Machine-learning estimates, not calculations

Calculations on Nb_i with charge +3 in SiC (4H) with surrogate HSE06 yield a diffusion barrier of 2.55 eV.
Calculations on interstitial Re with charge 0 in GaN (wurtzite) with surrogate r2SCAN yield an energy barrier for diffusion (excluding formation) of 1.27 eV.
Calculations on Sb migration by the interstitial mechanism in Si (Fd-3m) (diamond-cubic, charge +3) with ML-estimated HSE06 yield a long-range migration barrier of 1.5 eV.